Surrogate-model predictions

Q: What does estimated r²SCAN+rVV10 give for the LiO (10-12)/DyNiSb (110) interface?
A: The work of separation W_sep is 3.45 J/m^2.

Q: What does estimated r²SCAN+rVV10 give for the Cu3Al (100)/FeNi3 (111) interface?
A: The work of separation W_sep is 4.34 J/m^2.

Task: estimate the estimated r²SCAN+rVV10 result for the Pt3Ge (112)/NiS (02-21) interface.
Answer: work of separation W_sep 2 J/m^2

Task: estimate the estimated r²SCAN+rVV10 result for P-6m2 ZrTe(10-10) on Fd-3m Bi2Ru2O7(111).
Answer: work of separation W_sep 0.63 J/m^2

Task: estimate the estimated r²SCAN+rVV10 result for Cmc21 WP2(010) on P42/mbc SeO2(100) (remark: this method failed a lab check: work of separation).
Answer: work of separation W_sep 0.56 J/m^2

Q: What does estimated r²SCAN+rVV10 give for the ScTe (10-10)/CuAl2 (110) interface?
A: The work of separation W_sep is 0.72 J/m^2.

Task: estimate the estimated r²SCAN+rVV10 result for the Mo (110)/LuNbO4 (110) interface (remark: this method failed a lab check: work of separation).
Answer: work of separation W_sep 1.37 J/m^2

Task: estimate the estimated r²SCAN+rVV10 result for the PdHg (110)/WTe2 (001) interface.
Answer: work of separation W_sep 0.68 J/m^2